At the ML-r²SCAN level, a dilute Bi solute in Hf (space group P6/mmm) shows a solution energy relative to the elemental solute of -0.14 eV.

At the ML-r²SCAN level, a dilute Cu solute in K (space group I4/mmm) shows a solution energy relative to the elemental solute of 1.13 eV.

At the ML-r²SCAN level, a dilute S solute in C (space group P63/mmc) shows a solution energy relative to the elemental solute of 4.68 eV.

According to ML-r2SCAN+rVV10, a dilute O solute in Bi (space group R-3m) has a solution energy relative to the elemental solute of -0.20 eV.

At the ML-r²SCAN level, an isolated Mn solute atom in Zr (space group P63/mmc) shows a solution energy relative to the elemental solute of 0.36 eV.

According to ML-r²SCAN, an isolated La solute atom in Pd has a solution energy relative to the elemental solute of -2.61 eV.

At the ML-r²SCAN level, an isolated Pt solute atom in Mo shows a solution energy relative to the elemental solute of 0.33 eV.